Estimated by a model fitted to DFT

1. TaGe₂ (0001)/InP (111)B interface: surrogate r²SCAN+rVV10 (remark: this method failed a lab check: work of separation) work of separation 1.8 J/m²
2. Ag₃Sn (001)/BaAg₂ (112) interface: surrogate r²SCAN+rVV10 work of separation 1.5 J/m²
3. Cu(001) on V-ended V3Si(111) (A15 structure): surrogate r²SCAN+rVV10 (remark: this method has passed no lab check, and failed one on pairs that react) work of separation 3.6 J/m²
4. PrMg (100)/BaSrTi₂O₆ (100) [perovskite (110)] interface: surrogate r²SCAN+rVV10 (remark: this method failed a lab check: work of separation) work of separation 2 J/m²
5. Pt₃Si (101̄)/PtO₂ (010) interface: surrogate r²SCAN+rVV10 (remark: this method failed a lab check: work of separation) work of separation 2.7 J/m²
6. CoAl (110)/Ni (100) interface: surrogate r²SCAN+rVV10 work of separation 4.5 J/m²
7. Ti₃AlC (100)/Hf₃AlN (021) interface: surrogate r²SCAN+rVV10 work of separation 3.9 J/m²
8. NiSb₂ (110)/ZrB₂ (112̄0) interface: surrogate r²SCAN+rVV10 work of separation 3.1 J/m²
9. HfSi (001)/PtIn₂ (111) interface: surrogate r²SCAN+rVV10 work of separation 1.9 J/m²
10. Fm-3m NdS(100) on P63/mmc TaS2(0001): surrogate r²SCAN+rVV10 work of separation 1.6 J/m²
11. P21/c Co2Al9(101) on Pm-3m RuAl(111): surrogate r²SCAN+rVV10 work of separation 5 J/m²
12. Ibam V6Si5(110) on Pnna BiTaO4(010): surrogate r²SCAN+rVV10 (remark: this method failed a lab check: work of separation) work of separation 0.7 J/m²
13. P-6m2 WC(11-20) on P4/mmm NbIr(100): surrogate r²SCAN+rVV10 work of separation 5.4 J/m²
14. I4/mmm Ba2ZnN2(110) on P2/c ScNbO4(110): surrogate r²SCAN+rVV10 work of separation 1.5 J/m²
15. SrCl₂ (111)/CdCl₂ (0001) interface: surrogate r²SCAN+rVV10 work of separation 0.2 J/m²
16. Li (110) on a Ca-terminated orthorhombic perovskite-structured CaZrO₃ (010) substrate: surrogate r²SCAN+rVV10 (remark: this method failed a lab check: a work of adhesion's change between two substrates) work of separation 1 J/m²
17. CuInO₂ (112̄0)/AlGaN₂ (010) [wurtzite (10-10)] interface: surrogate r²SCAN+rVV10 work of separation 1.4 J/m²
18. RbO (001)/BaZrN₂ (001) interface: surrogate r²SCAN+rVV10 work of separation 0.4 J/m²
19. Ti₂GaN (0001)/NiTe₂ (0001) interface: surrogate r²SCAN+rVV10 work of separation 3 J/m²
20. V₂C (110)/CoPt (100) interface: surrogate r²SCAN+rVV10 work of separation 5.1 J/m²
21. MnPd (101)/cubic TaN (100) interface: surrogate r²SCAN+rVV10 work of separation 2.4 J/m²
22. Nb (100)/RuAl₂ (111) interface: surrogate r²SCAN+rVV10 (remark: this method failed a lab check: work of separation) work of separation 3.8 J/m²
23. HgCdTe₂ (100) [zincblende (110)]/KBr (110) interface: surrogate r²SCAN+rVV10 work of separation 0.5 J/m²
24. P4/mmm TiAl(101) on P41212 SiO2(100): surrogate r²SCAN+rVV10 (remark: this method failed a lab check: work of separation) work of separation 2.6 J/m²